# Machine-learning estimates for materials that may not exist (not calculations)

tetragonal CuBe2AlTe4 (space group I-42m) / ML-r²SCAN / shear modulus 33.8 GPa
trigonal UZn5Sb2Pd9Au2 (space group P312) / ML-r²SCAN / formation energy -0.44 eV/atom
PtSn/AlN(10-10) Schottky junction / ML-r²SCAN with HSE06 band edges (remark: this method failed a lab check) / electron barrier 3.15 eV
triclinic Ba6Na4Ru5O24 (space group P-1) / ML-HSE / estimated band gap 1.05 eV
(110) cubic Ca6SiO8 surface (space group Fm-3m) / ML-r²SCAN+D4 / ionization energy 3.59 eV
FrTaTeO6 (space group Imma) / ML-r²SCAN / formation energy -2.14 eV/atom
perovskite KTaO3(110)/rhombohedral ZnPtF6(01-12) interface / ML-r²SCAN+rVV10 with HSE06 band edges / valence offset (film less substrate) 0.93 eV
monoclinic SrSi7N10 (space group Pc), C substitutional on N, in the growth regime where the defect forms most readily / ML-r²SCAN with HSE06 band edges (remark: further charges may be stable) / formation energy with Fermi level in mid gap 1.40 eV